Read every value below as a machine-learned estimate of what the stated method would give, not as a calculation or measurement. Some random noise has been added.

ML-predicted HSE06 hybrid DFT predicts the complex binding energy for neutral defects (> 0 is attractive) for a vanadium atom occupying a Zn lattice site neighboring a Na interstitial defect in zincblende zinc monosulfide (#216) to be 0.96 eV.
The binding energy Eb (neutral defects, isolated defects minus complex) obtained with ML-predicted HSE06 hybrid DFT for the complex formed by an interstitial O atom and an interstitial vanadium atom in zinc blende boron nitride is 4.3 eV.
The entry for the Be-C pair (BeMo–CS) in molybdenite (MoS2) (P63/mmc, #194) records the ML-predicted HSE06 hybrid DFT binding energy (positive if they attract) (between neutral defects) as 1.2 eV.
ML-predicted HSE06 hybrid DFT binding energy (positive if they attract) (between neutral defects) for Cu on Sn's site next to interstitial Nb in alpha-SnO (P4/nmm): 1.3 eV.
The binding energy (positive if they attract) (between neutral defects) obtained with ML-predicted HSE06 hybrid DFT for the Al-N pair (Al_Ga–N_As) in CuAu-I ordered InGaAs2 (ordered alloy phase) is about 0.21 eV.
In this work, the binding energy Eb for neutral defects (isolated defects minus complex) for a Zr–Cu defect pair (Zrᵢ–Cuᵢ) in molybdenite (moly disulfide) (P6₃/mmc) at the ML-predicted HSE06 hybrid DFT level is about 0.38 eV.
Going by ML-predicted HSE06 hybrid DFT, the association energy for neutral defects (energy released on pairing) for the C_i–Cr_i center in β-trisilicon tetranitride (P6_3/m) should be about 5.2 eV.
Estimated binding energy (positive if they attract) (between neutral defects) for As on Ge's site next to Bi on O's site in alpha-quartz GeO2 (P3121) (ML-predicted HSE06 hybrid DFT): about 2.8 eV.
For Cu on the N site neighboring an interstitial S atom in sinoite (disilicon dinitride oxide), the ML-predicted HSE06 hybrid DFT pair binding energy (neutral defects, isolated defects minus complex) is 4.50 eV.
Entry for a complex of the titanium interstitial and the copper interstitial in C-type yttrium oxide: ML-predicted HSE06 hybrid DFT complex binding energy for neutral defects (energy cost of separating the pair) = 1.1 eV.
In the ML-predicted HSE06 hybrid DFT description of Te on O's site next to interstitial Cr in alpha-quartz GeO2 (P3121), the binding energy (positive if they attract) (between neutral defects) is about -0.29 eV.
Note on a vacancy of W next to La on W's site in 2H-WSe2 (P63/mmc): binding energy (positive if they attract) (between neutral defects) with ML-predicted HSE06 hybrid DFT is 0.67 eV.
Note on the W$_{\mathrm{Al}}$–N$_{\mathrm{As}}$ center in zinc-blende AlAs (F-43m): complex binding energy (positive = bound) for neutral defects with ML-predicted HSE06 hybrid DFT is about 0.5 eV.
